{"compound": "Mg2MnO4", "space_group": "Cmmm", "method": "ML-r2SCAN+U+rVV10", "predicted band-gap energy [eV]": 2.89}
{"compound": "zinc selenate (ZnSeO4)", "space_group": "I-4", "method": "ML-HSE", "predicted band-gap energy [eV]": 5.44}
{"compound": "Sr5TiV6Se8O11", "space_group": "P1", "method": "ML-r²SCAN", "m_e* [m₀]": 5.8}
{"compound": "LaNb6Ni2Te8Os2", "space_group": "P3m1", "method": "ML-r2SCAN+rVV10", "E_f [eV/atom]": -0.53}
{"compound": "Cr5SF5", "space_group": "C2/m", "method": "ML-r²SCAN", "Drude plasma frequency [eV]": 1.73}
{"compound": "LaAg2(10-10) surface", "space_group": "P6/mmm", "method": "ML-RPBE", "E_ad of H using RPBE [eV]": -0.39}
{"compound": "Cs2Y2Ga2O7", "space_group": "P-3m1", "system": "(0001) surface", "method": "ML-r²SCAN", "VBM depth below vacuum [eV]": 3.72}
{"compound": "Al31NbO48", "space_group": "R3", "method": "ML-HSE", "predicted band-gap energy [eV]": 2.22}
{"compound": "La2NaCrSe5", "space_group": "Cmc2_1", "system": "Na/Cr site exchange, charge: 0", "method": "ML-r²SCAN", "close anti-site pair energy [eV]": 1.24}
{"compound": "bismuth(0001)/1L molybdenum ditelluride contact", "method": "ML-r2SCAN+rVV10 with HSE06 band edges", "remark": "this method failed a lab check", "barrier height Φ_Bn [eV]": 0.30}
{"compound": "ordered Mg0.5Hg0.5S", "space_group": "P-4m2", "method": "ML-r²SCAN", "m_e* [m₀]": 0.191}
{"compound": "NpSi6Ge6Cl12", "space_group": "P-1", "method": "ML-r²SCAN", "E_f [eV/atom]": -0.91}